ML-r2SCAN meta-GGA predicts that ordered Ge0.4375Si0.5625 in P1 has a Pugh's ductility index (B/G) of 1.33. ML-r2SCAN meta-GGA gives ZnRuIr3 in C2/m a cohesive energy with SOC of 5.46 eV atom⁻¹.